Estimates from a network trained on simulations for real and hypothetical materials (not calculations):

According to ML-HSE06 + spin-orbit coupling, the InxGa1−xAs (x = 0.375)/ZnTe interface on GaAs(110) (remark: this method failed a lab check) has an E_v(first layer) - E_v(second layer) of -0.15 eV. According to ML-HSE06 + spin-orbit coupling, the AlAs/In0.5Al0.3125Ga0.1875P interface on InP(001) (remark: this method failed a lab check) has an E_v(first layer) - E_v(second layer) of 0.06 eV.